{"compound": "CoGa3/diamond(001)", "method": "ML-r2SCAN with HSE06 band edges", "remark": "this method failed a lab check", "electron barrier [eV]": 4.56}
{"compound": "Ni2B/Ge(001)", "method": "ML-r2SCAN with HSE06 band edges", "remark": "this method failed a lab check", "electron barrier [eV]": 0.59}
{"compound": "CrB/diamond(001)", "method": "ML-r2SCAN with HSE06 band edges", "remark": "this method failed a lab check", "electron barrier [eV]": 4.27}
{"compound": "Pd2B/CdS(10-10)", "method": "ML-r2SCAN with HSE06 band edges", "remark": "this method failed a lab check", "electron barrier [eV]": 0.38}